Approximate values: calculated results with some random noise added.

Property: ΔE_c (LaOCl relative to CaFI); system: LaOCl on CaFI; approximate r2SCAN+rVV10 with HSE06 band edges value: about -0.55 eV.
For a system consisting of 1L-GaS/1L-SnSe2, the approximate r2SCAN+rVV10 with HSE06 band edges ΔE_c (GaS relative to SnSe2) is about 1.58 eV.
Approximate r2SCAN+rVV10 with HSE06 band edges predicts the n-type Schottky barrier for 1L WS2 in contact with Mo(100) (remark: this method failed a lab check: a barrier's change between two contacts, against spectra) to be 0.65 eV.
If you need the minimum segregation energy for Mg solute in hcp Co at 800 K, approximate DFT (r2SCAN) gives about -0.45 eV.
In the approximate DFT (r2SCAN) description of Sb migration by the interstitial mechanism in HfZrO4 (Pc, ordered ferroelectric, charge +5) (remark: The r2SCAN search in the smaller supercell gave a path whose top lies 0.3 eV above this path's highest saddle in that same cell; In r2SCAN the search met a form with two or more host atoms on other elements' sites, 2.4 eV under the path's top), the upper bound on the 3D migration barrier is 3.83 eV.
Density functional theory with approximate hybrid DFT (HSE06) puts the association energy (p-type limit, E_F = E_v, isolated defects minus complex) for the C–N complex (C_i–N_i) in c-silicon at about 2.17 eV.
